Estimates, from a fitted model

For each compound: ML-estimated atomic volume [Å³]; ML-estimated highest phonon frequency [cm⁻¹]; ML-estimated Debye temperature θ_D [kelvin]; ML-estimated Youngs modulus [GPa]
potassium vanadium bromide (K3V2Br9) | 30 276 145 19
NdSb0.15Bi0.85 [Pm-3m] | 33 133 192 79
tantalum thallium lead selenide (TaTlPbSe4) [Pna2_1] | 28 247 137 34
TbSr2Cu3Pb2O8 | 14.3 581 336 140
Sr2HoO3FeAs | 16.8 549 315 120
cesium potassium iron chloride (CsK3FeCl6) | 29 270 197 23
titanium aluminum oxide (TiAlO2) | 9.6 680 757 300
rubidium silver zirconium selenide (RbAgZrSe3) | 27 225 179 45
Ir0.8Ru0.2O2 | 10.6 780 440 260
MgSrTe2O7 | 13.3 806 385 120
La2Au5I21 | 40 189 103 17
Sc3Si3P2 | 17.5 432 578 170
AlKP2S7 | 25 641 234 26
BeSe0.75S0.25 | 16.4 596 484 140
Nd2CdAu2 intermetallic | 24 147 178 70
NiNa2P2Se6 | 24 476 176 28
K4Pr5Sb4O4Cl2 | 26 456 213 55
Eu3CrSb2H6O14 | 10.6 1938 412 120
copper silver selenide (CuAg3Se2) | 19.5 215 162 40
TbSe2Ru2 | 18.8 257 254 120
H8C4SeSbClO2 | 12.4 3031 230 17
AlSb2AgS6 | 23 428 214 40
europium gadolinium iron oxide (Eu6GdFeO12) | 14.1 626 372 150
cesium gadolinium iodide (Cs3Gd2I9) [P6_3/mmc] | 46 151 108 17